Predictions of a model fitted to DFT for real and hypothetical materials:

ML-r2SCAN+rVV10 run on BeCl₂S₂Se₄Sn₃ (P3̄m1), temperature: 300 finished: mean κ_lat at 300 K with no phonon–isotope scattering (r2SCAN phonon BTE) = 6.0 W m⁻¹ K⁻¹
ML-r2SCAN run on As₄Si₂₇ (I4/m), at 300 K finished: phonon thermal conductivity of the isotopically pure crystal = 29.3 W m⁻¹ K⁻¹
ML-r2SCAN+rVV10 run on R3̄c GaF₃(011̄2) on an I4̄3d Y₂C₃(110) substrate (remark: this method failed a lab check) finished: ideal work of separation = 2.49 J m⁻²
ML-r2SCAN run on K4Ba5ZrB2O12 (R-3), at 300 K finished: phonon thermal conductivity of the isotopically pure crystal = 1.16 W m⁻¹ K⁻¹
an ML model of a dielectric-dependent hybrid with spin–orbit coupling run on CaHf0.5Ti0.5O3/KTaO3 on PbTiO3(001) (remark: this method failed a lab check) finished: conduction band offset ΔE_c (positive if lower in the first layer) = -1.10 eV
ML-r2SCAN run on C solute in Al at 500 K finished: segregation free energy at grain boundaries (ΔF_seg) = -0.49 eV
an ML model of a learned potential run on amorphous Sb90Ta10 oxynitride with 28% N finished: specific mass = 5.42 g cm⁻³
ML-PBE0 run on BaCMgN₂O₃Si (R3c) finished: static relative permittivity = 8.3
ML-r2SCAN run on KO₁₂P₄Sc (C2/c), at 300 K finished: phonon thermal conductivity of the isotopically pure crystal = 1.20 W m⁻¹ K⁻¹
ML-r2SCAN with hybrid band edges run on amorphous GaNdO₃ on top of 4H-SiC (remark: a learned potential made the glass; this method failed a lab check; 4f levels left out) finished: conduction-band offset ΔE_c (insulator relative to the semiconductor) = -0.14 eV
ML-r2SCAN run on N₄NbTi₃ (Pm3̄m), neutral missing Nb atom, Nb-rich finished: formation energy E_f = 1.07 eV
an ML model of a learned potential run on amorphous La49Al34Si17 oxide finished: specific mass = 4.70 g cm⁻³
ML-r2SCAN with HSE06 band edges run on VSi₂ on β-Ga₂O₃(100) (remark: this method failed a lab check) finished: E_c − E_F at the interface = 0.30 eV
ML-HSE06 run on NaO₁₃P₂V₃ (Pna2₁) finished: predicted bandgap = 3.28 eV
ML-r2SCAN+rVV10 with HSE06 band edges run on film of P6₃mc CdSe(0001)A on Pna2₁ BeSiN₂(010) finished: valence band offset ΔE_v (positive if lower in the substrate) = 1.51 eV
ML-r2SCAN+rVV10 run on Co(0001)–LaB₆(111) interface (remark: this method failed a lab check) finished: ideal work of separation = 2.64 J m⁻²